| compound | space group | case | method | remark | result |
|---|---|---|---|---|---|
| ordered LiGa₀.₅Al₀.₅O₂ | No. 10 | - | ML-r²SCAN | - | effective hole mass 2.00 mₑ |
| KAgV2Te2O12 | Cm | - | ML-r2SCAN+U | - | average electron effective mass 2.8 mₑ |
| NiV₂Se₆ | No. 12 | - | ML-HSE06 with spin-orbit coupling | - | estimated VBM–CBM gap 0.00 eV |
| silicon zirconium hafnium calcium oxynitride glass (Zr/(Si+Zr+Hf+Ca) = 0.16, Hf/(Si+Zr+Hf+Ca) = 0.1, Ca/(Si+Zr+Hf+Ca) = 0.07, N/(N+O) = 0.28) | - | - | ML-r2SCAN+rVV10 | a learned potential made the glass | E 113 GPa |
| Ru₆NbAl₃ | No. 11 | - | ML-r²SCAN | - | heat of formation -0.50 eV/atom |
| Cs₃K₂In₄Ag₃Br₂₀ | No. 14 | - | ML-r2SCAN+rVV10 | - | effective hole mass 3.4 mₑ |
| TlLiGd2O4 | Cm | - | ML-r²SCAN | - | average electron effective mass 0.77 mₑ |
| P-6m2 WN(10-10) on Pnma BaCu2S2(001) | - | - | ML-r2SCAN+rVV10 with HSE06 band edges | this method failed a lab check | n-SBH 1.50 eV |
| Na₇O₂Br₃ | No. 139 | - | ML-HSE | - | estimated VBM–CBM gap 3.37 eV |
| Ca2ZnPN | P21/m | (012) surface | ML-r2SCAN+rVV10 | - | ionization energy 3.82 eV |
| As₀.₀₈Te₀.₅Se₀.₄₂ glass | - | - | ML-r2SCAN+rVV10 | a learned potential made the glass | density (d) 5.15 g cm⁻³ |
| body-centered cubic Nb | - | Ga as a dilute alloying solute | ML-r²SCAN | - | heat of solution with respect to the pure elemental solute -0.79 eV |
| W₂C(101) covered by Au(111) | - | - | ML-r2SCAN+rVV10 | this method failed a lab check | interfacial cleavage energy 2.96 J/m^2 |
| amorphous Ti65La25Nb10 oxide | - | - | ML-r2SCAN+rVV10 | a learned potential made the glass | density (d) 4.76 g cm⁻³ |
| junction between Al₀.₄₃₇₅In₀.₅₆₂₅P and Ga₀.₆₂₅Al₀.₃₇₅As grown on In₀.₁₂₅Al₀.₈₇₅As(001) | - | - | ML-HSE06 + spin-orbit coupling | this method failed a lab check | valence-band offset (first layer minus the second layer) -0.54 eV |
| junction between In₀.₂₅Ga₀.₇₅As₀.₁₈₇₅Sb₀.₈₁₂₅ and InSb₀.₈₇₅As₀.₁₂₅ grown on InAs(001) | - | - | ML-HSE06 + spin-orbit coupling | this method failed a lab check | valence-band offset (first layer minus the second layer) -0.27 eV |
| Sm₂MgTe₄ | No. 227 | - | ML-r²SCAN | - | bulk modulus B 41.7 GPa |
| Cd10Si4Ge6As15P5 | P-1 | - | ML-r²SCAN | - | total (electronic + ionic) dielectric constant 15.0 |
| Rb₃Mg₂B₉H₂₀ | No. 2 | - | ML-r²SCAN | - | bulk modulus B 13.1 GPa |
| BaMgO₂ | No. 62 | - | ML-r²SCAN | - | ε∞ (r2SCAN) 3.54 |
| MnSe homobilayer | - | - | ML-r2SCAN+rVV10 | this method failed a lab check | reversible work of separation per unit interface area 0.350 J/m^2 |
| ZnSiAs₂ | No. 33 | - | an ML model of an optimally tuned hybrid with spin-orbit coupling | - | estimated VBM–CBM gap 1.87 eV |
| Ca₅U₃₀Bi₁₁Sb₉ | No. 79 | - | ML-r2SCAN+rVV10 | - | shear modulus 37.1 GPa |
| BaGa₆Sn₂As | No. 129 | (001) surface | ML-r²SCAN | - | surface energy 0.42 J/m^2 |
| ZrAgAu₆ | No. 12 | (010) surface | ML-r²SCAN | - | WF 4.69 eV |
| Nb(110)–1L-arsenene interface | - | - | ML-r2SCAN+rVV10 | - | energy per unit area to separate the interface into unrelaxed slabs 2.81 J/m^2 |
| LiInRh4O8 | F-43m | - | ML-r²SCAN | - | total (electronic + ionic) dielectric constant 10.9 |
| Sb₀.₁₉Te₀.₈₁ glass | - | - | ML-r2SCAN+D3 | a learned potential made the glass | form. energy 0.05 eV/atom |
| ordered BaGe₂.₅Si₁.₅O₉ | No. 174 | - | ML-r2SCANh | - | estimated VBM–CBM gap 5.24 eV |
| WC-terminated W₂C(110) covered by Ir(111) | - | - | ML-r2SCAN+rVV10 | this method failed a lab check | interfacial cleavage energy 4.91 J/m^2 |
| LaPd3Si2 | P6/mmm | - | ML-r²SCAN | - | intrinsic resistivity at 300 K 33.8 uOhm cm |
| magnesium aluminum hafnium gallium oxynitride glass (Al/(Mg+Al+Hf+Ga) = 0.31, Hf/(Mg+Al+Hf+Ga) = 0.23, Ga/(Mg+Al+Hf+Ga) = 0.14, N/(N+O) = 0.19) | - | - | ML-r2SCAN with HSE06's shift | a learned potential made the glass; this method failed a lab check | estimated optical band gap (Tauc) 4.24 eV |